About these data: all values are estimated by a machine-learned model of the named method and are neither calculated nor measured. Some random noise has been added.

If you need the impurity-modified work of separation for the Na(110)/SrF$_2$(111) junction incorporating 7.0 H atoms per square nanometre (remark: not checked against measurements), ML-predicted r²SCAN gives 0.67 J m⁻².
With the ML-predicted r²SCAN functional, the interfacial work of separation (both surfaces relaxed, impurity retained by the one that binds it more strongly) for B-terminated MgB$_2$(10$\bar{1}$4) covered first with 6.8 Cl atoms per square nanometre and then with Cu(111) (remark: not checked against measurements) works out to 0.3 J m⁻².
What does ML-predicted r²SCAN give for the work of separation after relaxation of C49-structured TiSi$_2$(001) coated with Al$_3$Sc(111), with 3.5e14 B atoms per square centimetre at the boundary (remark: not checked against measurements)? 2.05 J m⁻².
System: an interface holding S at an areal density of 13.4 nm^-2 between Sb(0001) and C54-structured TiSi$_2$(111) (remark: not checked against measurements); functional: ML-predicted r²SCAN; relaxed film-substrate work of separation: 0.08 J m⁻².
